Ag₁₂Au₃Ga in P4/n, no. 85
functional: ML-r2SCAN
root-mean-square Fermi velocity: 11.2 ×10⁵ m/s

Au₂ClI₃Rb₆ in C2/m, no. 12
functional: ML-r2SCAN+rVV10 and r2SCAN
highest longitudinal-optic (LO) polar mode frequency: 159 1/cm

O₄PdZn₂ in Pnma, no. 62, Pd interstitial, in the growth that favours it most
functional: ML-r2SCAN with HSE06 band edges
remark: further charges may be stable
ΔE_f(q = +2) with the Fermi energy at the VBM: 1.55 eV

K2Te in Fm-3m, S on Te's site, in the growth that favours it most
functional: ML-r2SCAN+rVV10 with HSE06 band edges
remark: further charges may be stable
ΔE_f(q = 0) with the Fermi energy at the VBM: 0.20 eV

WMg8Ru3 in P3m1
functional: ML-r2SCAN
ρλ figure of merit along the worst transport axis: 34.6 ×10⁻¹⁶ Ω m²

Al₂MgSe₄ in C2/m, no. 12
functional: ML-r2SCAN+rVV10 shifted to the HSE06 gap
threshold energy for direct absorption of 1 per micrometer: 3.06 eV

LaPt3Al6 in P21/m
functional: ML-r2SCAN
lowest-energy plasmon: 15.9 eV

Pt4InSi in C2/m
functional: ML-r2SCAN
Poisson ratio (ν): 0.371